Compound	Symmetry	Functional	Remark	Result
Cr1 Se3 Th1	Pnma	ML-r²SCANh	-	estimated energy gap 1.31 eV
CdS<sub>0.25</sub>Te<sub>0.75</sub>/Cd<sub>0.875</sub>Mg<sub>0.125</sub>Se<sub>0.375</sub>Te<sub>0.625</sub> heterostructure, coherently strained to (110)-oriented Zn<sub>0.4375</sub>Mg<sub>0.5625</sub>Te	-	ML-HSE06+SOC	this method failed a lab check	VBO (CdS<sub>0.25</sub>Te<sub>0.75</sub> − Cd<sub>0.875</sub>Mg<sub>0.125</sub>Se<sub>0.375</sub>Te<sub>0.625</sub>) 0.11 eV
Al4 B2 Mo3	Cmcm	ML-r²SCAN	-	estimated energy gap 0.00 eV
calcium difluoride (CaF<sub>2</sub>)	I4<sub>1</sub>/amd	ML-r²SCAN	without LO-TO splitting	highest phonon wavenumber at q = 0 (without LO–TO splitting) 401 cm^-1